Surrogate-model predictions

Compound  Symmetry  System  Functional  Result
wurtzite aluminum nitride  -  Ni interstitial adjacent to La on the Al site (Niᵢ–La_Al)  surrogate HSE  binding energy (positive if they attract) (La_Al(0) + Ni_i(-1) → La_Al–Ni_i(-1)) 0.55 eV
α-aluminum oxide  R3̄c  Na interstitial adjacent to Hf on the Al site (Naᵢ–Hf_Al)  ML-estimated HSE  binding energy (positive if they attract) (Hf_Al(+1) + Na_i(+1) → Hf_Al–Na_i(+2)) -0.3 eV
monoclinic zirconium dioxide  P2₁/c  Zn on the Zr site adjacent to Hf on the Zr site (Zn_Zr–Hf_Zr)  estimated HSE  binding energy (positive if they attract) (Hf_Zr(0) + Zn_Zr(-1) → Hf_Zr–Zn_Zr(-1)) 0.05 eV
bixbyite indium(III) oxide  -  Ca on the In site adjacent to Ca on the In site (Ca_In–Ca_In)  surrogate HSE  binding energy (positive if they attract) (Ca_In(0) + Ca_In(0) → Ca_In–Ca_In(0)) 0.9 eV
monoclinic HfO2  P21/c  Hf on O's site next to Y on Hf's site  estimated HSE  binding energy (positive if they attract) (Hf_O(+2) + Y_Hf(-1) → Hf_O–Y_Hf(+1)) 0.99 eV
HfZrO4  Pc  S on O's site next to Y on Zr's site, an ordered alloy  surrogate HSE  binding energy (positive if they attract) (Fermi level at mid-gap) 0.07 eV
antiferrodistortive STO  -  Si on the Ti site adjacent to Li on the Sr site (Si_Ti–Li_Sr)  estimated HSE  binding energy (positive if they attract) (between neutral defects) 0.03 eV
alpha-beryllium oxide  -  Cl interstitial adjacent to Te on the O site (Clᵢ–Te_O)  ML-estimated HSE  binding energy (positive if they attract) (Te_O(+1) + Cl_i(+1) → Te_O–Cl_i(+2)) 0.54 eV